Surrogate-model predictions

ML-r2SCAN+rVV10 predicts that an orthorhombic iron diphosphide (101)/orthorhombic Cs2Se3 (010) junction has a W_sep of 0.58 J/m².
ML-r2SCAN+rVV10 gives a C40 tantalum digermanide (10-10)/orthorhombic silver copper sulfide (010) junction (remark: this method failed a lab check: work of separation) a W_sep of 1.84 J/m².
ML-r2SCAN+rVV10 gives a cubic lanthanum (111)/rhombohedral molybdenum disulfide (0001) junction (remark: this method failed a lab check: work of separation) a W_sep of 1.37 J/m².
ML-r2SCAN+rVV10 predicts that a hexagonal zirconium (0001)/tetragonal pentatungsten trisilicide (101) junction has a W_sep of 4.39 J/m².
ML-r2SCAN+rVV10 predicts that a silica (001) (P4_12_12)/monoclinic titanium trisulfide (001) junction has a W_sep of 0.35 J/m².
ML-r2SCAN+rVV10 predicts that Co(0001) on Ca-ended CaSnO3(010) (orthorhombic perovskite structure) (remark: this method failed a lab check: a work of adhesion's change between two substrates) has a W_sep of 1.18 J/m².
ML-r2SCAN+rVV10 predicts that a hexagonal tantalum disilicide (10-10)/perovskite lanthanum lutetium oxide (100) junction (remark: this method failed a lab check: work of separation) has a W_sep of 1.99 J/m².
ML-r2SCAN+rVV10 predicts that I4/m Ti5Te4(110) on Fm-3m Yb(100) has a W_sep of 1.35 J/m².
ML-r2SCAN+rVV10 predicts that a hexagonal ruthenium (10-10)/hexagonal scandium diboride (11-20) junction has a W_sep of 4.63 J/m².
ML-r2SCAN+rVV10 gives a rhombohedral CaPdF6 (10-11)/rhombohedral KErS2 (0001) junction a W_sep of 1.17 J/m².
ML-r2SCAN+rVV10 gives Ir(111) on TaN(10−10) (tungsten carbide structure) (remark: this method has passed no lab check, and failed one on pairs that react) a W_sep of 2.67 J/m².
ML-r2SCAN+rVV10 gives a hexagonal niobium diselenide (0001)/β-KBiS2 (11-20) junction (remark: this method failed a lab check: work of separation) a W_sep of 0.41 J/m².